Estimates for ideal, clean interfaces

{"formula": "P63/mmc Co(0001) on P63/mmc MnTe(0001)", "xc": "ML-estimated r2SCAN+rVV10", "remark": "this method failed a lab check: work of separation", "work of separation W_sep [J/m2]": 1.43}
{"formula": "Pt(001) on Ca-ended CaTiO3(010) (orthorhombic perovskite structure)", "xc": "ML-estimated r2SCAN+rVV10", "remark": "this method failed a lab check: a work of adhesion's change between two substrates", "work of separation W_sep [J/m2]": 1.28}
{"formula": "Al(001) on PdSi(111) (MnP structure)", "xc": "ML-estimated r2SCAN+rVV10", "remark": "this method has passed no lab check, and failed one on pairs that react", "work of separation W_sep [J/m2]": 2.37}
{"formula": "Fm-3m Ca(100) on Pm-3m PdCu3(100)", "xc": "ML-estimated r2SCAN+rVV10", "work of separation W_sep [J/m2]": 2.45}
{"formula": "ZrB12(110)/NdZn(110) stack", "xc": "ML-estimated r2SCAN+rVV10", "work of separation W_sep [J/m2]": 3.4}
{"formula": "Cmcm CaSO4(010) on Pca21 HfO2(100)", "xc": "ML-estimated r2SCAN+rVV10", "work of separation W_sep [J/m2]": 0.9}
{"formula": "hexagonal C(0001)/PdHg(110) stack", "xc": "ML-estimated r2SCAN+rVV10", "work of separation W_sep [J/m2]": 0.4}
{"formula": "Cs2PtCl6(100)/trigonal SiO2(01-11) stack", "xc": "ML-estimated r2SCAN+rVV10", "work of separation W_sep [J/m2]": 0.18}
{"formula": "Sc5Ge3(10-10)/MnGa(001) stack", "xc": "ML-estimated r2SCAN+rVV10", "work of separation W_sep [J/m2]": 3.11}
{"formula": "Pd7Se4(100)/Hf3Ge(100) stack", "xc": "ML-estimated r2SCAN+rVV10", "work of separation W_sep [J/m2]": 4.27}
{"formula": "Mo(110) on top of VSi2(11−21) (C40 type)", "xc": "ML-estimated r2SCAN+rVV10", "remark": "this method has passed no lab check, and failed one on pairs that react", "work of separation W_sep [J/m2]": 4.41}
{"formula": "MoB(001)/Ni3Si(100) stack", "xc": "ML-estimated r2SCAN+rVV10", "work of separation W_sep [J/m2]": 5.65}
{"formula": "P4/mcc TaTe4(100) on I4/mcm Co2B(110)", "xc": "ML-estimated r2SCAN+rVV10", "work of separation W_sep [J/m2]": 1.87}
{"formula": "NiS(11-20)/AlF3(11-20) stack", "xc": "ML-estimated r2SCAN+rVV10", "remark": "this method failed a lab check: work of separation", "work of separation W_sep [J/m2]": 0.29}
{"formula": "Cu(111)/Ti3AlN(111) stack", "xc": "ML-estimated r2SCAN+rVV10", "work of separation W_sep [J/m2]": 3.65}
{"formula": "IrGe4(10-11)/KLaS2(10-14) stack", "xc": "ML-estimated r2SCAN+rVV10", "remark": "this method failed a lab check: work of separation", "work of separation W_sep [J/m2]": 0.69}
{"formula": "Bi(01-12)/Nb2Se(100) stack", "xc": "ML-estimated r2SCAN+rVV10", "work of separation W_sep [J/m2]": 1.22}
{"formula": "Pbcn Mo2C(111) on Pm-3m TmIn3(110)", "xc": "ML-estimated r2SCAN+rVV10", "work of separation W_sep [J/m2]": 3.11}
{"formula": "Au(111)/Fe3Al(100) stack", "xc": "ML-estimated r2SCAN+rVV10", "work of separation W_sep [J/m2]": 3.37}
{"formula": "ZnCr2O4(100)/CoO(100) stack", "xc": "ML-estimated r2SCAN+rVV10", "work of separation W_sep [J/m2]": 1.49}
{"formula": "TiRe(111)/trigonal SiO2(10-10) stack", "xc": "ML-estimated r2SCAN+rVV10", "remark": "this method failed a lab check: work of separation", "work of separation W_sep [J/m2]": 3.41}
{"formula": "Cu3Sn(001)/Tm(10-10) stack", "xc": "ML-estimated r2SCAN+rVV10", "work of separation W_sep [J/m2]": 2.9}
{"formula": "ZrPtGe(100)/ZrTe3(10-1) stack", "xc": "ML-estimated r2SCAN+rVV10", "work of separation W_sep [J/m2]": 3.03}
{"formula": "Mg3Sb2(01-11)/BaGeO3(001) stack", "xc": "ML-estimated r2SCAN+rVV10", "work of separation W_sep [J/m2]": 0.42}
{"formula": "bcc W(110)/PbSb2O6(11-20) stack", "xc": "ML-estimated r2SCAN+rVV10", "remark": "this method failed a lab check: work of separation", "work of separation W_sep [J/m2]": 3.39}
{"formula": "PbS(100)/ThOSe(001) stack", "xc": "ML-estimated r2SCAN+rVV10", "work of separation W_sep [J/m2]": 0.69}
{"formula": "NbIr3(110)/V3Ge(110) stack", "xc": "ML-estimated r2SCAN+rVV10", "work of separation W_sep [J/m2]": 7.01}
{"formula": "Li(110)/ScAlN2(010) [wurtzite (10-10)] stack", "xc": "ML-estimated r2SCAN+rVV10", "remark": "this method failed a lab check: work of separation", "work of separation W_sep [J/m2]": 1.53}
{"formula": "Nb3Sn(111)/DyH2(111) stack", "xc": "ML-estimated r2SCAN+rVV10", "work of separation W_sep [J/m2]": 2.21}
{"formula": "P4/mbm Hf3Ge2(110) on P3121 AlPO4(10-10)", "xc": "ML-estimated r2SCAN+rVV10", "remark": "this method failed a lab check: work of separation", "work of separation W_sep [J/m2]": 1.61}
{"formula": "Zr3Al3C5(0001)/GaAs(110) stack", "xc": "ML-estimated r2SCAN+rVV10", "remark": "this method failed a lab check: work of separation", "work of separation W_sep [J/m2]": 1.71}
{"formula": "NaI(100)/SnSb2Te4(0001) stack", "xc": "ML-estimated r2SCAN+rVV10", "work of separation W_sep [J/m2]": 0.19}